ML estimates.

compound; symmetry; method; result
tetragonal Cl₂Cs; #88; ML-r2SCAN+rVV10; phonon contribution to the Helmholtz free energy (T = 200 K) -22.5 meV atom⁻¹
LiTi3Zn3Pd2W3O18; P-6m2; ML-r2SCAN+rVV10; Poisson's coefficient ν 0.348